Wherever a method is named below, the value is a machine-learned estimate of what it would give, not a calculation or measurement. Some random noise has been added.

For the titanium interstitial at the interface of VNi2 on germanium(100) (remark: an idealized interface), we find the ML-estimated r2SCAN interface segregation energy (referenced to the dopant inside the semiconductor, negative if the best interface site attracts it) to be -2.3 eV.
Applied to interstitial oxygen at the boundary between germanium(110) and a film of iron (bcc) (remark: an idealized interface), ML-estimated r2SCAN gives the best-site segregation energy (interface minus semiconductor interior) as -0.5 eV.
Result for ruthenium at an interstitial site at the Rh2Si/silicon(111) interface (remark: an idealized interface), ML-estimated r2SCAN level, best-site segregation energy (interface minus semiconductor interior): -2.04 eV.
Going by ML-estimated r2SCAN, the minimum segregation energy (interface minus semiconductor interior, at the most favourable site) for the N_Si substitutional defect at the boundary between silicon(110) and a film of Pt3In (remark: an idealized interface) should be -2.7 eV.
We report the ML-estimated r2SCAN dopant segregation energy for a substitutional tin atom at the plane of contact between erbium monosulfide and silicon(111) (remark: an idealized interface) as about -0.49 eV.
The ML-estimated r2SCAN interfacial segregation energy for the silver interstitial at the silicon(110) face beneath a layer of palladium monosilicide (MnP type) (remark: an idealized interface) is -1.8 eV.
Question: For bismuth on a host lattice site at an interface site in the HfSn/silicon(100) stack (remark: an idealized interface), what is the segregation energy (minimum dopant energy over interface sites minus its energy within the semiconductor) in ML-estimated r2SCAN? Answer: -1.0 eV.
The entry for the magnesium-on-Si substitution sitting between the pentatantalum trisilicide (relaxed from COD 1528331) film and the SiGe(100) surface (remark: an idealized interface) records the ML-estimated r2SCAN interface segregation energy (referenced to the dopant inside the semiconductor, negative if the best interface site attracts it) as -2.2 eV.
The segregation energy per dopant atom obtained with ML-estimated r2SCAN for a single arsenic atom replacing Ge at the junction of tantalum digermanide and germanium(111) (remark: an idealized interface) is -1.19 eV.
In the ML-estimated r2SCAN description of an interface between tantalum monoboride and SiGe(110) containing selenium occupying one Si site (remark: an idealized interface), the segregation energy is -2.5 eV.
As for amorphous Hf0.6Mg0.4O1.6 on silicon(100) with one hafnium atom in an interstitial position at the interface (remark: an idealized interface; a learned potential made the glass), the segregation energy (best interface site versus semiconductor bulk, negative values favour pile-up) with ML-estimated r2SCAN comes out at -2.44 eV.
With the ML-estimated r2SCAN functional, the energy of segregation (dopant at the optimal interface site minus dopant in the semiconductor) for an extra tungsten atom between lattice sites at the buried interface of YGe-covered silicon(110) (remark: an idealized interface) works out to -3.0 eV.
With ML-estimated r2SCAN, the segregation energy (final minus initial energy as the dopant leaves the semiconductor interior for the best interface site) for one indium atom in place of a host Ge atom at the VIr3 (relaxed from COD 1538096)/germanium(100) interface (remark: an idealized interface) is -1.0 eV.
The entry for gallium at a site normally held by Si at the boundary between silicon(100) and a film of HfIr3 (relaxed from COD 1522740) (remark: an idealized interface) records the ML-estimated r2SCAN energy of segregation (dopant at the optimal interface site minus dopant in the semiconductor) as -1.0 eV.
The table lists the ML-estimated r2SCAN dopant segregation energy (best interface site relative to the semiconductor interior, negative if the interface is preferred) for fluorine at an interstitial site in the interfacial region of molybdenum disilicide/germanium(110) (remark: an idealized interface) as about -1.60 eV.
Question: For bismuth on the Ge sublattice at the germanium(111) face beneath a layer of cobalt monosilicide (remark: an idealized interface), what is the dopant segregation energy in ML-estimated r2SCAN? Answer: -0.72 eV.
With the ML-estimated r2SCAN functional, the interface segregation energy (lowest-energy interface site minus semiconductor bulk site) for the vanadium interstitial at the interface of palladium on SiGe(110) (remark: an idealized interface) works out to -3.06 eV.
Estimated segregation energy per atom (most stable interface position minus a position inside the semiconductor) for one nitrogen atom in an interstitial position at the rhodium silicide/germanium(100) interface (remark: an idealized interface) (ML-estimated r2SCAN): -2.0 eV.
